ML-r²SCAN gives the magnesium zinc tin fluoride MgZnSnF6 [P312, no. 149] a bulk elastic modulus of 76 GPa.